# Estimates from a network trained on simulations for materials that may not exist (not simulated directly)

NbO13SbTi4 (space group #10) was studied in ML-r2SCAN, with HSE06's ε∞, where its static dielectric constant equals 102.
NbO4Sc (space group #113) was studied in ML-r2SCAN+U, with HSE06's ε∞, where its static dielectric constant equals 77.
Within ML-r2SCAN, Ge4O9Sr (space group #150) is found to have a static dielectric constant of 12.7.
GaO3Tm (space group #62) was studied in ML-r2SCAN, where its static dielectric constant equals 18.9.
Within ML-r2SCAN+rVV10 and PBEsol+U, CsHoCd3CoTe6 (space group P-1) is found to have a static dielectric constant of 13.4.
I2O6Sr (space group #15) was studied in ML-r2SCANh, where its static dielectric constant equals 8.7.
Within ML-r2SCAN, BeGa2O4 (space group #227) is found to have a static dielectric constant of 11.3.
Gd4Hf3O12 (space group #2) was studied in ML-PBEsol, where its static dielectric constant equals 19.4.
BaCr2Te4 (space group #59) was studied in ML-r2SCAN and HSE06, where its static dielectric constant equals 13.7.
Within ML-r2SCAN, Mg7O24Pt8 (space group #12) is found to have a static dielectric constant of 10.9.
Within ML-r2SCAN, BaO4Sr (space group #2) is found to have a static dielectric constant of 14.3.
F2La2O7Ta2 (space group #12) was studied in ML-r2SCAN, where its static dielectric constant equals 26.0.